Read every value below as a machine-learned estimate of what the stated method would give, not as a calculation or measurement. Some random noise has been added.

Within the surrogate HSE06 approximation, the binding energy (neutral pair relative to its separate neutral parts, positive if bound) for the first-neighbour pair formed by the B vacancy and one Zn atom in an interstitial position in BN (P63/mmc) takes the value about 9.31 eV.
What does surrogate HSE06 give for the complex binding energy (sum of the two neutral formation energies minus that of the neutral pair) of the Li_Te substitutional defect paired with one Cu atom in place of a host Te atom at nearest-neighbour distance in monolayer MoTe2? 0.7 eV.
Question: For a dopant-vacancy complex of composition Ga3SbV in Ge, what is the vacancy-dopant cluster binding energy (amount by which the neutral cluster lies below all its isolated neutral parts) in surrogate HSE06? Answer: 3.1 eV.
In this work, the defect binding energy (pair and separate parts all uncharged, positive means bound) for the nearest-neighbour pair of In on the Si sublattice and a single Fe interstitial in SiGe, ordered as zinc blende (the real alloy is random) at the surrogate HSE06 level is 1.6 eV.
For YC2 on Si(110) with Be at a site normally held by Si at the interface (remark: an idealized interface), the surrogate r2SCAN segregation energy (dopant energy at the best interface site minus that inside the semiconductor) is -2.1 eV.
Our surrogate HSE06 estimate of the association energy (energy released on pairing, with all species neutral) for Ti at an interstitial site directly beside the W-on-Ge substitution in GeO2 (P42/mnm) is 2.13 eV.
If you need the work of separation after relaxation for V(110) on K-ended KMgF3(001) (cubic perovskite structure) with C at a dose of 8.5e14 cm^-2 trapped beneath the film (remark: this method failed a lab check: a work of adhesion's change between two substrates), surrogate r2SCAN+rVV10 gives 0.6 J/m2.
Density functional theory with surrogate HSE06 puts the pair stabilization energy (energy saved by combining two neutral defects into a neutral complex) for a complex of one Li atom in an interstitial position and Au substituting for Ge at nearest-neighbour separation in SiGe, ordered as zinc blende (the real alloy is random) at 1.3 eV.
Evaluating the pair stabilization energy (energy saved by combining two neutral defects into a neutral complex) for the 1NN complex of the O-on-Si substitution with a single Ca atom replacing Ge in SiGe with surrogate HSE06 gives about 3.4 eV.
